Machine-learning estimates, not calculations

ML-predicted r2SCAN gives migration of the Y_{Zn}–V_{Zn} pair in hexagonal zinc(II) oxide in P6_3mc, No. 186 (wurtzite, 1- charge state) a migration barrier of 1.28 eV.